{"compound": "monoclinic SbRuTe", "space_group": "No. 14", "method": "ML-r2SCAN+rVV10", "Tr(κ_L)/3 of the isotopically pure material at 300 K (BTE, r2SCAN functional) [W/m·K]": 20.6}
{"compound": "In0.3125Ga0.6875As0.6875P0.3125/Zn0.75Cd0.25S on GaAs(001)", "method": "ML-HSE06 + spin-orbit coupling", "remark": "this method failed a lab check", "conduction-band edge of Zn0.75Cd0.25S above that of In0.3125Ga0.6875As0.6875P0.3125 [eV]": 0.13}
{"compound": "Rb3Sn4", "space_group": "Immm", "system": "(001) surface", "method": "ML-DFT (r2SCAN)", "vacuum work function [eV]": 1.76}
{"compound": "orthorhombic Ca3GeO4", "space_group": "No. 31", "method": "ML-r2SCANh", "ε_inf": 3.76}
{"compound": "tetragonal La2BaNi2B2N3", "space_group": "No. 139", "method": "ML-DFT (r2SCAN)", "heat of formation [eV atom⁻¹]": -1.03}
{"compound": "tetragonal Ga3Rh4Sn", "space_group": "No. 139", "method": "ML-DFT (r2SCAN)", "estimated energy band gap [eV]": 0.00}
{"compound": "cubic SnRh3", "space_group": "No. 221", "system": "neutral point defect V_Sn, Sn-rich", "method": "ML-DFT (r2SCAN)", "defect formation energy [eV]": 3.84}
{"compound": "tetragonal Ta3Cr3B", "space_group": "No. 123", "method": "ML-DFT (r2SCAN)", "plasma frequency ω_p [eV]": 3.21}